Output of a DFT surrogate for possibly hypothetical materials (not simulated directly):

ordered Mg₀.₂₅Hg₀.₇₅Te (space group I4̄2m) was studied in ML-r²SCAN+rVV10 (remark: without LO-TO splitting), where its ω_max(Γ) equals 250 cm-1.
Within ML-r²SCANh, C₈H₈O₄Zn (space group P1̄) (remark: without LO-TO splitting) is found to have an ω_max(Γ) of 3382 cm-1.
V₃NbMn₃MgBr₁₆ (space group P2/m) was studied in ML-r²SCAN+U+rVV10 (remark: without LO-TO splitting), where its ω_max(Γ) equals 284 cm-1.
LiYS2 (space group R-3m) was studied in ML-r²SCAN (remark: without LO-TO splitting), where its ω_max(Γ) equals 318 cm-1.
Within ML-r²SCAN, Pt₃ZrB (space group Pm3̄m) (remark: without LO-TO splitting) is found to have an ω_max(Γ) of 537 cm-1.
PaEu₃O₆ (space group R3̄) was studied in ML-r²SCAN (remark: without LO-TO splitting), where its ω_max(Γ) equals 600 cm-1.
RhF₄ (space group Fdd2) was studied in ML-PBEsol+U (remark: without LO-TO splitting), where its ω_max(Γ) equals 675 cm-1.
Within ML-HSEsol, Pb₄BaO₅ (space group P4/n) (remark: without LO-TO splitting) is found to have an ω_max(Γ) of 564 cm-1.
Within ML-HSE, NpSnO₃N (space group P2₁) (remark: without LO-TO splitting) is found to have an ω_max(Γ) of 855 cm-1.
AlAsO₄ (space group I4/mmm) was studied in ML-r²SCAN (remark: without LO-TO splitting), where its ω_max(Γ) equals 908 cm-1.
DyLiS₂ (space group P6₃cm) was studied in ML-r²SCAN (remark: without LO-TO splitting), where its ω_max(Γ) equals 375 cm-1.
Within ML-r²SCAN+U, MoScF₆ (space group Fm3̄m) (remark: without LO-TO splitting) is found to have an ω_max(Γ) of 642 cm-1.
Mg2SnSe3S (space group P21/m) was studied in ML-r²SCAN+rVV10 (remark: without LO-TO splitting), where its ω_max(Γ) equals 345 cm-1.
Mn₄FrO₈ (space group Cm) was studied in ML-r²SCAN+U (remark: without LO-TO splitting), where its ω_max(Γ) equals 700 cm-1.
Within ML-r²SCAN+U, MoSnBiO₆ (space group P4₂nm) (remark: without LO-TO splitting) is found to have an ω_max(Γ) of 754 cm-1.
Within ML-r²SCAN+rVV10, Rb3SbSe4 (space group R3c) (remark: without LO-TO splitting) is found to have an ω_max(Γ) of 255 cm-1.
In₂BeGeN₄ (space group I4̄) was studied in ML-r²SCAN (remark: without LO-TO splitting), where its ω_max(Γ) equals 746 cm-1.
CuOCl (space group Cmcm) was studied in ML-r²SCAN+U+rVV10 (remark: without LO-TO splitting), where its ω_max(Γ) equals 661 cm-1.
Within ML-r²SCAN+U, C₂H₇FeO₈P (space group P2₁/c) (remark: without LO-TO splitting) is found to have an ω_max(Γ) of 3635 cm-1.
Within ML-r²SCAN+U, VFeLaCaO₆ (space group Pc) (remark: without LO-TO splitting) is found to have an ω_max(Γ) of 728 cm-1.
Within ML-r²SCAN, Ga₄CO₄ (space group Cmc2₁) (remark: without LO-TO splitting) is found to have an ω_max(Γ) of 870 cm-1.
Within ML-r²SCAN+U, CuThBaSi₂O₈ (space group P4̄) (remark: without LO-TO splitting) is found to have an ω_max(Γ) of 989 cm-1.
Within ML-r²SCAN, Pb₄SmNdI₂O₈ (space group P1̄) (remark: without LO-TO splitting) is found to have an ω_max(Γ) of 613 cm-1.
Sr3Ga2N4 (space group C2/c) was studied in ML-r²SCAN (remark: without LO-TO splitting), where its ω_max(Γ) equals 624 cm-1.
PbHgI₃ (space group Cmcm) was studied in ML-r²SCAN+rVV10 (remark: without LO-TO splitting), where its ω_max(Γ) equals 133 cm-1.
Ti₄AgLaBa₂O₁₂ (space group Amm2) was studied in ML-r²SCANh (remark: without LO-TO splitting), where its ω_max(Γ) equals 829 cm-1.
Within ML-r²SCAN, Al₆V (space group Cmcm) (remark: without LO-TO splitting) is found to have an ω_max(Γ) of 434 cm-1.
Within ML-r²SCAN, Nd2Cu(SO4)2(TeO3)2 (space group P-1) (remark: without LO-TO splitting) is found to have an ω_max(Γ) of 1182 cm-1.
Within ML-r²SCAN, Al₂K₂As₂O₇ (space group P3̄m1) (remark: without LO-TO splitting) is found to have an ω_max(Γ) of 1034 cm-1.
Within ML-r²SCAN, Ba4Ta2O9 (space group P-3c1) (remark: without LO-TO splitting) is found to have an ω_max(Γ) of 762 cm-1.
BeMgS₂ (space group I4̄2d) was studied in ML-r²SCAN (remark: without LO-TO splitting), where its ω_max(Γ) equals 528 cm-1.
Within ML-r²SCAN, Ac₃Ag₃GeO₈ (space group Ima2) (remark: without LO-TO splitting) is found to have an ω_max(Γ) of 707 cm-1.